Approximate values from a learned model for materials that may not exist (not simulated directly):

[ML-r²SCAN] tetragonal Fe2Pt3Nb2 (I-4): ΔEf = -0.43 eV/atom
[ML-r2SCAN+rVV10] orthorhombic RbK2MgCl5 (Immm): ΔEf = -2.26 eV/atom